Within ML-r²SCAN+rVV10, NaTlCuF3 (space group P21/m) is found to have an electron effective mass of 0.8 m_e.
Within ML-HSE06, Ba2Mn4VO11 (space group P1, #1) is found to have a formation enthalpy of -2.3 eV/atom.
Sr2Ca3Zn2Ga6Ge3Pd4 (space group Cm, #8) was studied in ML-r2SCAN, where its plasma frequency ω_p equals 3.9 eV.
A (0001)-oriented surface of MgBe2As2 (space group P-3m1, #164) was studied in ML-RPBE, where its hydrogen adsorption energy calculated with the RPBE functional equals 1.1 eV.
glassy SiBC (atomic ratio Si:B:C = 34:11:55, ρ = 1.547 g/cm³) was studied in ML-r²SCAN+rVV10 (remark: a learned potential made the glass), where its formation energy per atom (E_form) equals 0.5 eV/atom.
Within ML-r²SCAN+rVV10, MgBr2(0001)/Cu(100) (remark: this method failed a lab check) is found to have an interfacial work of separation of 0.4 J/m².
Within ML-r²SCAN with hybrid band edges, a film of Ti0.6Zr0.4O2 on monolayer MoSe2 (remark: a learned potential made the glass; this method failed a lab check) is found to have a conduction band offset of Ti0.6Zr0.4O2 with respect to MoSe2 of 0.4 eV.
A (110)-oriented surface of spinel ZnCo2O4 was studied in ML-r²SCAN+U+rVV10, where its surface energy per unit area equals 2.6 J/m².
Lutetium on the mercury site in HgIn4As4Se (space group R3m, #160) was studied in ML-r²SCAN+rVV10 with HSE06 band edges (remark: further charges may be stable), where its trap level E_t − E_v (0/+) equals 0.3 eV.
Within ML-r2SCAN, a (001)-oriented surface of AcLa5Si6Ir2 (space group P-1, #2) is found to have a surface energy per unit area of 0.9 J/m².
A (100)-oriented surface of Ca6Te5S (space group C2/m, #12) (from the bulk band edges) was studied in ML-HSE06, where its ionization potential (IP) equals 5.0 eV.
Within ML-r²SCAN+rVV10, RuIr3NiGe3 (space group R3, #146) is found to have a bulk modulus K of 226 GPa.